# A fitted model's guesses for known or invented materials (not first-principles results)

Calculations on Sb2Te3 monolayer in contact with TiSe2 with ML-r2SCAN+rVV10 with HSE06 band edges (remark: this method failed a lab check) yield an electron Schottky barrier of 0.5 eV. Calculations on SnO monolayer in contact with Zn (0001) with ML-r2SCAN+rVV10 with HSE06 band edges (remark: this method failed a lab check) yield an electron Schottky barrier of 1.6 eV. With ML-r2SCAN+rVV10 with HSE06 band edges, we obtain for BiOBr monolayer in contact with TiTe2 (remark: this method failed a lab check) an electron Schottky barrier of 0.1 eV. Calculations on WS2 monolayer in contact with NbSe2 with ML-r2SCAN+rVV10 with HSE06 band edges (remark: this method failed a lab check) yield an electron Schottky barrier of 1.7 eV. With ML-r2SCAN+rVV10 with HSE06 band edges, we obtain for GeSe monolayer in contact with NiSi2 (111) (remark: this method failed a lab check) an electron Schottky barrier of 1.0 eV. With ML-r2SCAN+rVV10 with HSE06 band edges, we obtain for BiOBr monolayer in contact with Ta2Se (remark: this method failed a lab check) an electron Schottky barrier of -0.4 eV. With ML-r2SCAN+rVV10 with HSE06 band edges, we obtain for GeS monolayer in contact with NiSi2 (111) (remark: this method failed a lab check) an electron Schottky barrier of 1.1 eV. With ML-r2SCAN+rVV10 with HSE06 band edges, we obtain for GeS monolayer in contact with IrTe2 (remark: this method failed a lab check) an electron Schottky barrier of 1.7 eV. With ML-r2SCAN+rVV10 with HSE06 band edges, we obtain for WSSe monolayer (S side down) in contact with AuIn2 (111) (remark: this method failed a lab check) an electron Schottky barrier of 0.4 eV. Calculations on monolayer MoS2 on NbSe2 with ML-r2SCAN+rVV10 with HSE06 band edges (remark: this method failed a lab check) yield an electron Schottky barrier of 1.4 eV. Calculations on MoS2 monolayer in contact with Mg (10-10) with ML-r2SCAN+rVV10 with HSE06 band edges (remark: this method failed a lab check) yield an electron Schottky barrier of 0.3 eV. With ML-r2SCAN+rVV10 with HSE06 band edges, we obtain for phosphorene monolayer in contact with CoSi2 (110) (remark: this method failed a lab check) an electron Schottky barrier of 0.6 eV. Calculations on antimonene monolayer in contact with Cr (110) with ML-r2SCAN+rVV10 with HSE06 band edges (remark: this method failed a lab check) yield an electron Schottky barrier of 0.8 eV. Calculations on monolayer MoS2 on Pd(100) with ML-r2SCAN+rVV10 with HSE06 band edges (remark: this method failed a lab check) yield an electron Schottky barrier of 0.9 eV. With ML-r2SCAN+rVV10 with HSE06 band edges, we obtain for monolayer BiOBr on Ni(100) (remark: this method failed a lab check) an electron Schottky barrier of -0.5 eV. With ML-r2SCAN+rVV10 with HSE06 band edges, we obtain for PtSe2 monolayer in contact with TaC (100) (remark: this method failed a lab check) an electron Schottky barrier of 0.6 eV. Calculations on monolayer α-In2Se3 (tetrahedral In down) on Ni(111) with ML-r2SCAN+rVV10 with HSE06 band edges (remark: this method failed a lab check) yield an electron Schottky barrier of 0.3 eV. With ML-r2SCAN+rVV10 with HSE06 band edges, we obtain for monolayer MoSi2N4 on NbC(100) (remark: this method failed a lab check) an electron Schottky barrier of 0.0 eV. With ML-r2SCAN+rVV10 with HSE06 band edges, we obtain for SnSe2 monolayer in contact with Au (111) (remark: this method failed a lab check) an electron Schottky barrier of 0.0 eV. With ML-r2SCAN+rVV10 with HSE06 band edges, we obtain for monolayer PtSe2 on CuZn(110) (remark: this method failed a lab check) an electron Schottky barrier of 0.9 eV. Calculations on α-In2Se3 monolayer (octahedral In down) in contact with Cu (100) with ML-r2SCAN+rVV10 with HSE06 band edges (remark: this method failed a lab check) yield an electron Schottky barrier of -0.4 eV. Calculations on PtSe2 monolayer in contact with IrTe2 with ML-r2SCAN+rVV10 with HSE06 band edges (remark: this method failed a lab check) yield an electron Schottky barrier of 0.8 eV. Calculations on α-In2Se3 monolayer (octahedral In down) in contact with Mo (100) with ML-r2SCAN+rVV10 with HSE06 band edges (remark: this method failed a lab check) yield an electron Schottky barrier of 0.1 eV. Calculations on ZrNCl monolayer in contact with Ag (111) with ML-r2SCAN+rVV10 with HSE06 band edges (remark: this method failed a lab check) yield an electron Schottky barrier of 0.1 eV.